Ni2SrBeS4 (I-42m) | ML-r²SCAN | predicted least direct gap with spin-orbit coupling: 0.5 eV
Sn2Al2O7 (Fd-3m) | ML-HSE | predicted least direct gap with spin-orbit coupling: 3.7 eV
AgK2I3 (C2/m) | ML-r2SCAN+rVV10 | predicted least direct gap with spin-orbit coupling: 3.1 eV
PaAcHSe2I4 (P21) | ML-HSE | predicted least direct gap with spin-orbit coupling: 2.3 eV
CsRbTl2F8 (I-4) | ML-HSE | predicted least direct gap with spin-orbit coupling: 4.8 eV
Zn3Th2Y2CeAcN9 (C2/m) | ML-HSE | predicted least direct gap with spin-orbit coupling: 2.2 eV
CaHgAsCl (R3m) | ML-r2SCAN+rVV10 | predicted least direct gap with spin-orbit coupling: 0.8 eV
InLiSb4 (Pnma) | ML-HSE | predicted least direct gap with spin-orbit coupling: 0.7 eV